compound; space group; method; total (electronic + ionic) dielectric constant
KSiGeN3; Cmc21, no. 36; ML-r²SCAN; 9.6
CoGdO3; R-3, no. 148; ML-r²SCAN and HSE06; 16.2
BeAg2SiSe4; Pmn21, no. 31; ML-r²SCAN; 9.2
Sm2O2Te; I4/mmm, no. 139; ML-r²SCAN; 22.0
SrSiP2O8; C2/m, no. 12; ML-r²SCAN; 8.6
CoSnGeIrO6; P63, no. 173; ML-r²SCAN+U, with HSE06's ε∞; 11.5
ScGaTe3; R3m; ML-r²SCAN; 14.9
WZr2ZnO8; I-42m, no. 121; ML-r²SCAN; 36.9
TlSc5GeO10; C2/m, no. 12; ML-r²SCAN; 22.4
RaPtAl2O6; R-3, no. 148; ML-r²SCAN; 9.7
MnCaF4; P4/nbm, no. 125; ML-r²SCAN+U and HSE06; 8.9
K2Sn(GeO3)2·4H2O; P21/c, no. 14; ML-r²SCAN+U+rVV10 and HSE06; 6.31
Sc12Al3Ga9Ge8O20; P-1; ML-r²SCAN; 25.3
Pd3Na2O4; P3121, no. 152; ML-r²SCAN; 10.8
CuMg2AlS4; I-42m; ML-r²SCANh; 6.7
SnLi4Se4; P-421c, no. 114; ML-r²SCAN+rVV10; 8.6